Machine-learning estimates, not calculations

estimated r2SCAN run on ZnO (P63mc), Ge interstitial, q = 0, wurtzite finished: migration enthalpy = 0.81 eV
surrogate r²SCAN run on ZnTe, diffusion of interstitial vanadium, singly positive finished: migration barrier = 0.9 eV
estimated r2SCAN run on GeO2, C atom at an interstitial site, q = +2, α-quartz finished: migration barrier = 1.33 eV
ML-r2SCAN run on GaSb (F-43m), Se migration by the interstitial mechanism, zinc-blende, charge +2 finished: migration barrier = 1.12 eV
estimated HSE06 run on BeO, Lu_int [+3], wurtzite finished: long-range migration barrier = 2.45 eV
ML-predicted r2SCAN run on rutile SnO2, N interstitial in the +2 charge state finished: long-range migration barrier = 1.07 eV
estimated HSE06 run on SiGe (F-43m), interstitial Co diffusion, ordered zinc-blende, charge -1 finished: activation energy for migration = 0.6 eV
surrogate r2SCAN run on GaP, -1 state of the As_P-V_P pair, zinc-blende finished: migration energy = 2.83 eV